Surrogate-model predictions for real and hypothetical materials

hexagonal Ir6Sn5P2 in P-62m by ML-r2SCAN meta-GGA => orientation-averaged linear expansion coefficient α(300 K) 8.6 10⁻⁶/K
tetragonal Sc2Ga in I4/mcm by ML-r2SCAN, quasi-harmonic to first order => mean linear thermal expansion coefficient at 300 K from r2SCAN 12.1 10⁻⁶/K
rhombohedral Co3B4Ru in R-3 by ML-r2SCAN, quasi-harmonic to first order => mean linear thermal expansion coefficient at 300 K from r2SCAN 7.6 10⁻⁶/K
Zn3Sn3As2N2 in I4/mmm by ML-r2SCAN meta-GGA => orientation-averaged linear expansion coefficient α(300 K) 14.6 10⁻⁶/K
rhombohedral Li4SnGa2 in R-3m by ML-r2SCAN, quasi-harmonic to first order => mean linear thermal expansion coefficient at 300 K from r2SCAN 29.3 10⁻⁶/K
orthorhombic BeNi4 in Cmmm by ML-r2SCAN, quasi-harmonic to first order => mean linear thermal expansion coefficient at 300 K from r2SCAN 10.6 10⁻⁶/K
hexagonal In9B in P63/mmc by ML-r2SCAN meta-GGA => orientation-averaged linear expansion coefficient α(300 K) 21.7 10⁻⁶/K
rhombohedral MnCo4Ga3 in R-3m by ML-r2SCAN, quasi-harmonic to first order => mean linear thermal expansion coefficient at 300 K from r2SCAN 12.7 10⁻⁶/K
trigonal Tl3V2Sn2Br6Cl6 in P-31m by ML-r2SCAN+rVV10, quasi-harmonic to first order => mean linear thermal expansion coefficient at 300 K from r2SCAN 25.3 10⁻⁶/K
InSBr in P21/c by ML-r2SCAN+rVV10, quasi-harmonic to first order => mean linear thermal expansion coefficient at 300 K from r2SCAN 22.4 10⁻⁶/K
monoclinic Ru2MnGa in C2/c by ML-r2SCAN, quasi-harmonic to first order => mean linear thermal expansion coefficient at 300 K from r2SCAN 8.8 10⁻⁶/K
cubic Sc3GeO in Pm-3m by ML-r2SCAN meta-GGA => orientation-averaged linear expansion coefficient α(300 K) 13.7 10⁻⁶/K
monoclinic Ba3Si6O12N2 in Cm by ML-r2SCAN meta-GGA => orientation-averaged linear expansion coefficient α(300 K) 7.3 10⁻⁶/K
triclinic Ti20Sn12Ge in P-1 by ML-r2SCAN meta-GGA => orientation-averaged linear expansion coefficient α(300 K) 9.9 10⁻⁶/K
triclinic Y11W12SiO48 in P1 by ML-r2SCAN+U => orientation-averaged linear expansion coefficient α(300 K) 5.3 10⁻⁶/K
cubic Zn4Se3O in P-43m by ML-r2SCAN meta-GGA => orientation-averaged linear expansion coefficient α(300 K) 7.4 10⁻⁶/K
cubic barium disilicide in Fd-3m by ML-r2SCAN meta-GGA => orientation-averaged linear expansion coefficient α(300 K) 17.8 10⁻⁶/K
Na5Sm10In9 in P4/ncc by ML-r2SCAN meta-GGA => orientation-averaged linear expansion coefficient α(300 K) 16.9 10⁻⁶/K
Mg3Mo2Zn18 in R-3m by ML-r2SCAN meta-GGA => orientation-averaged linear expansion coefficient α(300 K) 17.0 10⁻⁶/K
cubic palladium dioxide in Pa-3 by ML-r2SCAN, quasi-harmonic to first order => mean linear thermal expansion coefficient at 300 K from r2SCAN 5.9 10⁻⁶/K
rhombohedral Si5CN4 in R-3m by ML-r2SCAN, quasi-harmonic to first order => mean linear thermal expansion coefficient at 300 K from r2SCAN 3.2 10⁻⁶/K
monoclinic CaMgF4 in C2/m by ML-r2SCAN, quasi-harmonic to first order => mean linear thermal expansion coefficient at 300 K from r2SCAN 13.3 10⁻⁶/K
rhombohedral La3CoAlS7 in R-3c by ML-r2SCAN meta-GGA => orientation-averaged linear expansion coefficient α(300 K) 12.3 10⁻⁶/K
CdZn7S8 in F-43m by ML-r2SCAN meta-GGA => orientation-averaged linear expansion coefficient α(300 K) 7.1 10⁻⁶/K